Compound; Space group; Case; Method; Remark; Result
BeSi–Al₂O₃ interface; -; -; ML-r2SCAN meta-GGA; "a learned potential made the glass; this method failed a lab check"; effective work function 3.76 eV
GdCI bilayer; -; -; ML-r2SCAN+rVV10; this method failed a lab check; work of separation 0.246 J/m²
In0.375Al0.5625Ga0.0625P/In0.625Al0.375As on GaAs(001); -; -; ML-HSE06 with spin–orbit coupling; this method failed a lab check; hole barrier from the first layer into the second -0.78 eV
Fm-3m RbH(110) on R-3m Bi2GeTe4(0001); -; -; ML-r2SCAN+rVV10 with HSE06 band edges; -; valence offset (film less substrate) 0.08 eV
triclinic VNb₄CaO₁₂; P1; T = 300 K; ML-r2SCAN+U; -; isotopically pure lattice thermal conductivity 2.90 W/(m K)
film of Ti₃Al (0001) on NdBO₃ (011); -; -; ML-r2SCAN+rVV10; this method failed a lab check; work of separation 1.39 J/m²
monolayer GaTe/TiS₂; -; -; ML-r2SCAN+rVV10; -; unrelaxed work of separation 0.24 J/m²
rhombohedral SnSr₃O₄; R3̄m; -; ML-r2SCAN meta-GGA; -; energy of formation -2.54 eV/atom
BeIn2SnP4; Pmn21; (110) surface; an ML model of the study of adsorption in HSE06 (starting from r2SCAN+rVV10's structures); -; adsorption energy of H by HSE06 -0.02 eV
triclinic CaSr₃As₂F₂; P1̄; -; ML-HSE06+D3; -; predicted band gap 1.98 eV
cubic Ga₃La₁₂N₄(2 1 1); Im3̄m; -; ML-r2SCAN+rVV10; -; work function 2.64 eV
Zr4SnSe7; P-3m1; (0001) surface; ML-RPBE; -; adsorption energy of O by RPBE 0.38 eV
monoclinic K₃P₇O₉Se₃; C2/m; -; ML-r2SCAN meta-GGA; -; shear modulus 8.1 GPa
Ba (110) bonded to NaCl (110) (rock salt structure); -; -; ML-r2SCAN+rVV10; this method failed a lab check; work of separation 0.44 J/m²
AuGa on BP(001); -; -; ML-r2SCAN meta-GGA; -; interface energy 0.91 J/m²
trigonal Pb₈Cd₇MnZr₂La₁₄; P3m1; -; ML-r2SCAN meta-GGA; -; plasma frequency 1.38 eV
amorphous Co70B18W12; -; -; ML-r2SCAN meta-GGA; a learned potential made the glass; density 10.40 g/cm³
P-4m2 InGaP2(100) [zincblende (110)] on Immm CsS(101); -; -; ML-r2SCAN+rVV10 with HSE06 band edges; -; valence offset (film less substrate) 0.65 eV
monolayer BiOCl/Tl (101̄0); -; -; ML-r2SCAN+rVV10 with HSE06 band edges; this method failed a lab check; electron barrier -0.38 eV
β-AlGaO₃/β-In₀.₅Al₀.₅GaO₃ heterojunction (substrate: β-AlGaO₃(010)); -; -; an ML model of a dielectric-dependent hybrid with spin–orbit coupling; this method failed a lab check; electron barrier from the first layer into the second -1.36 eV
orthorhombic NiFeBa₄SeS₂O₁₆; Cmmm; -; ML-r2SCAN+U; -; hole mass 12.2 m_e
CuAu(101) on LiF(110) (rock salt structure); -; -; ML-r2SCAN+rVV10; this method failed a lab check; work of separation 0.52 J/m²
Zn (0001) bonded to SnO₂ (110) (rutile structure); -; -; ML-r2SCAN+rVV10; this method failed a lab check; work of separation 1.12 J/m²
Rb3Na2SnAs3; Cmce; -; ML-r2SCAN+rVV10; -; predicted band gap 1.04 eV